Estimated by a model fitted to DFT

{"compound": "Fd-3m Ca2Ta2O7(110) on Cmc21 BaMgF4(010)", "method": "ML-r2SCAN+rVV10", "ideal work of separation [J/m^2]": 0.51}
{"compound": "ZrW2(110)/Ir3Si(110)", "method": "ML-r2SCAN+rVV10", "ideal work of separation [J/m^2]": 6.64}